Rough figures, taken from calculations and perturbed at random.

[approximate r²SCAN] The segregation energy (from the interior of GaAs) for substitutional Mg on the Al or Ga site at the Al0.5Ga0.5As/GaAs(001) heterointerface (impurity sheet density 1.56×10¹⁴ cm⁻²) is 0.0 eV.
For Be in place of Ge or Si at the interface of Si0.5Ge0.5 on Si(001) (1.69×10¹⁴ per cm²) (remark: the alloy is an ordered stand-in), the approximate HSE segregation energy (from the interior of Si) is -0.6 eV.
Modelling the Si0.75Ge0.25/Si(001) interface containing Cu interstitials (impurity sheet density 1.69×10¹⁴ cm⁻²) (remark: the alloy is an ordered stand-in) with approximate r²SCAN, one finds that the segregation energy (from the interior of Si0.75Ge0.25) is about -0.14 eV.
Next is selenium substituted for germanium or silicon at the interface of Ge grown on Si(001) (impurity sheet density 1.69×10¹⁴ cm⁻²), where approximate r²SCAN puts the segregation energy (from the interior of Ge) at about -0.2 eV.
Evaluating the segregation energy (from the interior of Al0.5Ga0.5As) for substitutional Zn on the Al or Ga site at the Al0.5Ga0.5As/GaAs(001) heterointerface (impurity sheet density 1.56×10¹⁴ cm⁻²) with approximate r²SCAN gives about -0.05 eV.
With approximate r²SCAN, the segregation energy (from the interior of GaN) for arsenic substituted for nitrogen at the interface of AlN grown on GaN(0001) (impurity sheet density 0.71×10¹⁴ cm⁻²) is about 0.0 eV.
For the segregation energy (from the interior of AlN) for substitutional In on the Al or Ga site at the AlN/GaN(0001) heterointerface (impurity sheet density 2.85×10¹⁴ cm⁻²), the approximate r²SCAN value is 0.00 eV.
In the case of B in place of Si at the interface of GaP on Si(001) (0.84×10¹⁴ per cm²), the segregation energy (from the interior of Si) from approximate r²SCAN is -0.29 eV.
Applied to Bi in place of As or P at the interface of In0.5Ga0.5P on GaAs(001) (1.56×10¹⁴ per cm²), approximate HSE gives the segregation energy (from the interior of In0.5Ga0.5P) as -0.2 eV.
Using approximate HSE, we find that the segregation energy (from the interior of Si0.75Ge0.25) for interstitial Cu at the Si/Si0.75Ge0.25(001) interface (impurity sheet density 1.66×10¹⁴ cm⁻²) (remark: the alloy is an ordered stand-in) is about -0.06 eV.
Property: segregation energy (from the interior of Ge); system: Zn in place of Ge or Si at the interface of Ge on Si0.25Ge0.75(001) (1.59×10¹⁴ per cm²) (remark: the alloy is an ordered stand-in); approximate r²SCAN value: 0.10 eV.
With exchange and correlation described by approximate r²SCAN, the segregation energy (from the interior of Si) for the GaP/Si(001) interface containing Br interstitials (impurity sheet density 0.84×10¹⁴ cm⁻²) is about 0.29 eV.
In the case of magnesium substituted for germanium or silicon at the interface of Ge grown on Si(001) (impurity sheet density 1.69×10¹⁴ cm⁻²), the segregation energy (from the interior of Ge) from approximate HSE is about 0.09 eV.
Next is substitutional Pb on Ge or Si sites at the Si0.5Ge0.5/Ge(001) interface (impurity sheet density 1.55×10¹⁴ cm⁻²) (remark: the alloy is an ordered stand-in), where approximate HSE puts the segregation energy (from the interior of Si0.5Ge0.5) at 0.0 eV.
For the segregation energy (from the interior of Si0.75Ge0.25) for gallium occupying germanium or silicon sites at the interface of silicon grown on (001)-oriented Si0.75Ge0.25 (impurity sheet density 1.66×10¹⁴ cm⁻²) (remark: the alloy is an ordered stand-in), the approximate HSE value is 0.10 eV.
The approximate HSE value of the segregation energy (from the interior of Si) for Si0.5Ge0.5 on (001) Si with Mg substitution for either Ge or Si at the interface (impurity sheet density 1.69×10¹⁴ cm⁻²) (remark: the alloy is an ordered stand-in) is about -0.5 eV.
Approximate HSE predicts the segregation energy (from the interior of Si) for bismuth substituted for germanium or silicon at the interface of Ge grown on Si(111) (impurity sheet density 1.95×10¹⁴ cm⁻²) to be about 0.0 eV.
